Estimates for ideal, clean interfaces

ML-r2SCAN+rVV10 gives the cubic SrTl(111)/rhombohedral Ga2O3(0001) interface (remark: this method failed a lab check: work of separation) an interfacial work of separation of 1.8 J/m^2.
ML-r2SCAN+rVV10 predicts that Ca(001) on NbN(110) (remark: this method has passed no lab check, and failed one on pairs that react) has an interfacial work of separation of 2.8 J/m^2.
ML-r2SCAN+rVV10 gives the CaF2-type NiSi2(110)/orthorhombic Ge2ON2(100) interface (remark: this method failed a lab check: work of separation) an interfacial work of separation of 2.5 J/m^2.
ML-r2SCAN+rVV10 gives the cubic BaS(100)/tetragonal BaS3(001) interface an interfacial work of separation of 0.3 J/m^2.
ML-r2SCAN+rVV10 predicts that the hexagonal AuSn(0001)/rock-salt NbN(100) interface has an interfacial work of separation of 1.4 J/m^2.
ML-r2SCAN+rVV10 gives the CsCl-type TiTc(100)/rhombohedral RbLaO2(0001) interface (remark: this method failed a lab check: work of separation) an interfacial work of separation of 0.5 J/m^2.
ML-r2SCAN+rVV10 gives the trigonal Ti2O(01-11)/monoclinic Nb2Se(001) interface an interfacial work of separation of 2 J/m^2.
ML-r2SCAN+rVV10 predicts that the hexagonal Ti(0001)/rhombohedral CaPdF6(11-20) interface (remark: this method failed a lab check: work of separation) has an interfacial work of separation of 8 J/m^2.
ML-r2SCAN+rVV10 predicts that the cubic VN(100)/orthorhombic perovskite KNbO3(100) interface (remark: this method failed a lab check: work of separation) has an interfacial work of separation of 0.5 J/m^2.
ML-r2SCAN+rVV10 predicts that the cubic ZrN(100)/cubic antiperovskite Na3OCl(110) interface (remark: this method failed a lab check: work of separation) has an interfacial work of separation of 0.8 J/m^2.
ML-r2SCAN+rVV10 gives Pnma SnSe(100) on P21 Te2O5(100) an interfacial work of separation of 1.1 J/m^2.
ML-r2SCAN+rVV10 predicts that the rhombohedral PdCoO2(0001)/orthorhombic ZrSi(001) interface has an interfacial work of separation of 4.9 J/m^2.
ML-r2SCAN+rVV10 predicts that the Fe2P-type Pd2Si(10-10)/face-centered cubic Pb(111) interface has an interfacial work of separation of 2 J/m^2.
ML-r2SCAN+rVV10 predicts that the tetragonal Mn3Ga(001)/pyrite-type PdAs2(100) interface has an interfacial work of separation of 2.8 J/m^2.
ML-r2SCAN+rVV10 predicts that R-3m RbHoS2(10-14) on Fm-3m PbTe(111) has an interfacial work of separation of 0.4 J/m^2.
ML-r2SCAN+rVV10 gives the tetragonal SrGa4(103)/tetragonal CuInSe2(101) interface (remark: this method failed a lab check: work of separation) an interfacial work of separation of 0.9 J/m^2.
ML-r2SCAN+rVV10 predicts that Ta(110) on CoSi2(111) (remark: this method has passed no lab check, and failed one on pairs that react) has an interfacial work of separation of 4.4 J/m^2.
ML-r2SCAN+rVV10 predicts that the CaF2-type NiSi2(110)/skutterudite CoSb3(110) interface (remark: this method failed a lab check: work of separation) has an interfacial work of separation of 1.6 J/m^2.
ML-r2SCAN+rVV10 predicts that the MgCu2-type HfMo2(110)/α-V3S(110) interface has an interfacial work of separation of 4.2 J/m^2.
ML-r2SCAN+rVV10 gives Rh(111) on YVO4(110) (zircon structure) (remark: this method failed a lab check: a work of adhesion's change between two substrates) an interfacial work of separation of 1 J/m^2.
ML-r2SCAN+rVV10 predicts that the orthorhombic GdScO3(110)/cubic ZnS(110) interface has an interfacial work of separation of 0.7 J/m^2.
ML-r2SCAN+rVV10 predicts that the TaN(10-10) [P-62m]/tetragonal Pd4S(100) interface has an interfacial work of separation of 4.2 J/m^2.
ML-r2SCAN+rVV10 predicts that the orthorhombic MgSiN2(010)/4H SiC(11-20) interface has an interfacial work of separation of 4.2 J/m^2.
ML-r2SCAN+rVV10 gives the trigonal SiTe2(01-11)/chalcopyrite AgAlTe2(110) interface (remark: this method failed a lab check: work of separation) an interfacial work of separation of 0.2 J/m^2.